Machine-learning estimates, not calculations

cubic NiSi₂(110) on a rhombohedral LaCuO₂(112̄0) substrate by estimated r2SCAN+rVV10 (remark: this method failed a lab check: work of separation) -> work of separation per unit area 0.9 J/m^2
trigonal CaMg₂As₂(0001) on a rhombohedral Ga₂O₃(011̄2) substrate by estimated r2SCAN+rVV10 -> work of separation per unit area 1.6 J/m^2
Pt(111) on wolframite-type InTaO₄(010) by estimated r2SCAN+rVV10 (remark: this method failed a lab check: a work of adhesion's change between two substrates) -> interface separation energy 1.3 J/m^2
orthorhombic CrB(010) on an orthorhombic ZnSb(010) substrate by estimated r2SCAN+rVV10 (remark: this method failed a lab check: work of separation) -> work of separation per unit area 2.5 J/m^2
cubic FeNi₃(100) on a cubic Ba₂MgWO₆(100) substrate by estimated r2SCAN+rVV10 (remark: this method failed a lab check: work of separation) -> work of separation per unit area 2 J/m^2
cubic YZn(110) on a cubic NdZn(111) substrate by estimated r2SCAN+rVV10 -> work of separation per unit area 2.2 J/m^2
trigonal TiTe₂(0001) on a hexagonal Ti₂AlC(0001) substrate by estimated r2SCAN+rVV10 -> work of separation per unit area 2.4 J/m^2
Ta(110) on GeO₂(0001) (quartz type) by estimated r2SCAN+rVV10 (remark: this method failed a lab check: a work of adhesion's change between two substrates) -> interface separation energy 2.1 J/m^2
I4/mmm MoSi2(110) on I-4 Ni3P(110) by estimated r2SCAN+rVV10 -> work of separation per unit area 3.1 J/m^2
Os(0001) on orthorhombic perovskite-type YAlO₃(001) by estimated r2SCAN+rVV10 (remark: this method failed a lab check: a work of adhesion's change between two substrates) -> interface separation energy 1.7 J/m^2
Pm-3m ErMg(111) on Im-3m Nb(111) by estimated r2SCAN+rVV10 -> work of separation per unit area 3.1 J/m^2
Fm-3m ZrN(100) on P63mc PbI2(0001) by estimated r2SCAN+rVV10 (remark: this method failed a lab check: work of separation) -> work of separation per unit area 0.5 J/m^2
Ba(110) on α-MoB-type WB(112) by estimated r2SCAN+rVV10 (remark: this method has passed no lab check, and failed one on pairs that react) -> interface separation energy 2.1 J/m^2
monoclinic CuAl(001) on a cubic Mg₂Sn(110) substrate by estimated r2SCAN+rVV10 (remark: this method failed a lab check: work of separation) -> work of separation per unit area 1.8 J/m^2
Pm-3m LaPb3(110) on Fm-3m Fe3Al(100) by estimated r2SCAN+rVV10 -> work of separation per unit area 2.2 J/m^2
orthorhombic ScSi(010) on a monoclinic Sb₂AsS₂(201̄) substrate by estimated r2SCAN+rVV10 (remark: this method failed a lab check: work of separation) -> work of separation per unit area 1.3 J/m^2
hexagonal NbN(101̄0) on a cubic C(111) substrate by estimated r2SCAN+rVV10 (remark: this method failed a lab check: work of separation) -> work of separation per unit area 3.6 J/m^2
tetragonal AgAlTe₂(110) on a rhombohedral IrF₃(101̄4) substrate by estimated r2SCAN+rVV10 -> work of separation per unit area 2.1 J/m^2
cubic LaH₂(110) on a monoclinic BaTi₂O₅(101̄) substrate by estimated r2SCAN+rVV10 (remark: this method failed a lab check: work of separation) -> work of separation per unit area 1.9 J/m^2
cubic Rh(100) on a tetragonal CuAl₂(110) substrate by estimated r2SCAN+rVV10 -> work of separation per unit area 5.2 J/m^2
cubic Cr₃Si(100) on a cubic Si(100) substrate by estimated r2SCAN+rVV10 (remark: this method failed a lab check: work of separation) -> work of separation per unit area 3.6 J/m^2
tetragonal V₅Si₃(110) on a tetragonal CdSnP₂(110) substrate by estimated r2SCAN+rVV10 (remark: this method failed a lab check: work of separation) -> work of separation per unit area 2.9 J/m^2
tetragonal Nb₂₁S₈(100) on a cubic LaSn₃(100) substrate by estimated r2SCAN+rVV10 -> work of separation per unit area 2.3 J/m^2
tetragonal FePt(001) on a cubic PrH₂(111) substrate by estimated r2SCAN+rVV10 -> work of separation per unit area 3.2 J/m^2